| crystal | symmetry | system | functional | result |
|---|---|---|---|---|
| MoCa$_3$O$_5$ | Cmcm | at 300 K | ML-r2SCAN+U | isotopically pure lattice thermal conductivity 6.9 W/(m K) |
| Rb3YSc2Se6 | C2/m | at 300 K | ML-r2SCAN+rVV10 | isotopically pure lattice thermal conductivity 2.54 W/(m K) |
| WSr$_2$BaN$_4$ | Pbca | at 300 K | ML-r²SCAN | isotopically pure lattice thermal conductivity 1.39 W/(m K) |
| BeSiN2 | Pmc21 | - | ML-r²SCAN | mean lattice thermal conductivity with one isotope of each element at 300 K by the Boltzmann equation in r2SCAN 222 W/(m K) |
| CsSiAsTe | C2/c | at 300 K | ML-r²SCAN | isotopically pure lattice thermal conductivity 0.55 W/(m K) |
| Hg$_3$Mn$_4$Mg$_9$Te$_{16}$ | P$\bar{4}$m2 | at 300 K | ML-r²SCAN | isotopically pure lattice thermal conductivity 2.18 W/(m K) |
| FrNaHgSe2 | Cmme | at 300 K | ML-r²SCAN | isotopically pure lattice thermal conductivity 0.49 W/(m K) |
| C6H10N4O8S2Zn | P-1 | temperature: 300 | ML-r2SCAN+rVV10 | mean lattice thermal conductivity with one isotope of each element at 300 K by the Boltzmann equation in r2SCAN 1.52 W/(m K) |
| MnCaN$_3$ | C2/m | - | ML-r²SCAN | mean lattice thermal conductivity with one isotope of each element at 300 K by the Boltzmann equation in r2SCAN 4.9 W/(m K) |
| SnCs$_2$O$_2$ | Imm2 | at 300 K | ML-r²SCAN | isotopically pure lattice thermal conductivity 0.91 W/(m K) |
| Bi$_2$CuTmO$_8$ | P2/c | at 300 K | ML-r²SCAN | isotopically pure lattice thermal conductivity 3.4 W/(m K) |
| InFeY$_3$S$_7$ | P6$_3$ | at 300 K | ML-r²SCAN | isotopically pure lattice thermal conductivity 0.84 W/(m K) |
| Al$_4$BaO$_7$ | Pnma | at 300 K | ML-r²SCAN | isotopically pure lattice thermal conductivity 1.97 W/(m K) |
| magnesium orthotitanate | Imma | - | ML-r²SCAN | mean lattice thermal conductivity with one isotope of each element at 300 K by the Boltzmann equation in r2SCAN 11.5 W/(m K) |
| ZnIn4P4S | R3m | - | ML-r2SCAN+rVV10 | mean lattice thermal conductivity with one isotope of each element at 300 K by the Boltzmann equation in r2SCAN 12.9 W/(m K) |
| rubidium metasilicate | P2/m | - | ML-r²SCAN | mean lattice thermal conductivity with one isotope of each element at 300 K by the Boltzmann equation in r2SCAN 0.99 W/(m K) |
| nickel(II) sulfide | Fm$\bar{3}$m | temperature: 300 | ML-r²SCAN | mean lattice thermal conductivity with one isotope of each element at 300 K by the Boltzmann equation in r2SCAN 21.2 W/(m K) |
| Ga$_6$GeAs$_4$Se$_5$ | C2 | temperature: 300 | ML-r2SCAN+rVV10 | mean lattice thermal conductivity with one isotope of each element at 300 K by the Boltzmann equation in r2SCAN 8.7 W/(m K) |
| RhYRa$_3$O$_6$ | R$\bar{3}$c | at 300 K | ML-r²SCAN | isotopically pure lattice thermal conductivity 5.2 W/(m K) |
| CdSiSbP | Cc | at 300 K | ML-r²SCAN | isotopically pure lattice thermal conductivity 7.8 W/(m K) |
| GaBPd$_2$O$_7$ | P2/m | at 300 K | ML-r²SCAN | isotopically pure lattice thermal conductivity 19.8 W/(m K) |
| AlBa$_3$HO$_4$ | I4/mcm | at 300 K | ML-r²SCAN | isotopically pure lattice thermal conductivity 1.90 W/(m K) |
| HgGa4As4S | P21 | at 300 K | ML-r2SCAN+rVV10 | isotopically pure lattice thermal conductivity 3.9 W/(m K) |
| In$_2$AgLiSe$_4$ | I$\bar{4}$ | temperature: 300 | ML-r²SCAN | mean lattice thermal conductivity with one isotope of each element at 300 K by the Boltzmann equation in r2SCAN 1.96 W/(m K) |
| IrLaO$_3$ | Pbcm | at 300 K | ML-r²SCAN | isotopically pure lattice thermal conductivity 8.0 W/(m K) |
| AlScMgO$_4$ | Imma | at 300 K | ML-r²SCAN | isotopically pure lattice thermal conductivity 25.5 W/(m K) |
| Sc$_6$In$_2$Te$_9$W$_3$O$_{36}$ | Cm | temperature: 300 | ML-r²SCAN | mean lattice thermal conductivity with one isotope of each element at 300 K by the Boltzmann equation in r2SCAN 1.60 W/(m K) |
| TaFeCd$_2$O$_6$ | P$\bar{1}$ | at 300 K | ML-r2SCAN+U | isotopically pure lattice thermal conductivity 3.3 W/(m K) |
| zinc silicon nitride | Pna2$_1$ | temperature: 300 | ML-r²SCAN | mean lattice thermal conductivity with one isotope of each element at 300 K by the Boltzmann equation in r2SCAN 58 W/(m K) |
| HfBa$_4$N$_4$ | P$\bar{1}$ | at 300 K | ML-r²SCAN | isotopically pure lattice thermal conductivity 1.01 W/(m K) |
| PbLu$_4$BaF$_{16}$ | C2/m | at 300 K | ML-r²SCAN | isotopically pure lattice thermal conductivity 1.60 W/(m K) |
| Ba1 Ca1 Mg3 Ni3 O8 | P3̄m1 | at 300 kelvin | ML-r²SCAN | isotopically pure lattice thermal conductivity 6.2 W/(m K) |